crystal	symmetry	theory	minimum unscreened plasma frequency [eV]
Y2AgSb	P4/mmm, tetragonal	ML-r²SCAN	3.3
Sr2ScZrPt2	Ibam, orthorhombic	ML-r²SCAN	1.9
LiZrSe2	I4_1/amd, tetragonal	ML-r²SCAN	1.6
CaSc4Ga2CoIr	P-1, triclinic	ML-r²SCAN	1.5